Estimates, from a fitted model

Columns: ML-estimated formation enthalpy [eV per atom]; ML-estimated thermal conductivity κ [W/(m K)]; ML-estimated bulk modulus B [GPa]; ML-estimated Debye temperature [K]
cubic RuS$_{0.2496}$Se$_{1.6704}$ (Pa$\bar{3}$) -0.58, 8, 157, 405
WN4 0.27, 24, 75, 338
silane (SiH$_{4}$) 0.03, 6.9, 3.52, 221
tetragonal Ag2 Mn1 (I4/mmm) 0.02, 55, 81, 238
Cr2 Y1 0.09, 5.6, 92, 302
Ge1 N1 Na1 O1 -1.25, 9, 83, 481
Ga1 Rh2 V1 -0.54, 9, 214, 377
Ca1 H1 N1 -0.86, 6.8, 52, 471
Cs2 Ni1 O2 -1.34, 1.3, 23.1, 160
Ni9 S7 -0.46, 21, 119, 413
Cs1 F7 Mn1 Zn2 -2.86, 1.6, 70, 341
Ti0.96Hf0.06S2 -1.47, 5.0, 45.4, 323
monoclinic Be1 H4 Na2 (P2$_{1}$/c) -0.29, 4.1, 23.2, 522
As2 Cr2 O7 Sr1 -2.15, 2.3, 60, 360
tellurium monoxide (TeO) -0.81, 4.3, 33.5, 221
TlGeCl3 -1.01, 0.47, 13.2, 132
Cl4 O12 Zr1 -0.56, 2.1, 21.8, 264
Cl4 Ge1 Rb1 -1.48, 0.70, 11.4, 155
Co17 Zr2 -0.15, 27, 166, 413
GdCo$_{0.9}$Mn$_{0.1}$O$_{2.968}$ -2.62, 4.2, 178, 447
nickel dioxide (NiO$_{2}$) -0.77, 61, 75, 472
Al6 Ba4 O16 S1 -3.25, 2.5, 81, 406
Eu2 I4 O7 Pb1 -1.76, 1.4, 46.3, 186
B$_{4.022}$Ga$_{0.2}$C -0.08, 47, 213, 1273
Al1 Pd2 W1 -0.39, 21, 206, 280
BiS$_{0.28}$Se$_{0.72}$I -0.37, 0.58, 23.3, 129
Ag6 O15 Rh4 Te2 -0.79, 2.1, 121, 274
Dy9 Fe2 Ga3 O25 Sn2 -3.01, 2.4, 184, 453
Er2 Ge1 Ni2 -0.69, 17, 101, 267
GdRu$_{0.97}$Co$_{0.03}$ -0.29, 21, 105, 231
Ge4 Mn13 -0.14, 9, 67, 384
Co2 Fe1 Pb1 0.12, 32, 146, 259